formula & space group & method & predicted band gap [eV] \\
\hline
RbAsF$_{4}$ & P2$_{1}$ & ML-HSE06 & 6.56 \\
CsLaS$_{2}$ & R$\bar{3}$m & ML-GW (G0W0 from r²SCAN) & 4.04 \\
BaCa$_{3}$Be$_{3}$B$_{14}$S$_{28}$ & Cc & ML-HSE06 & 3.63 \\
Ba$_{4}$HO & Fm$\bar{3}$m & ML-HSE06 & 0.00 \\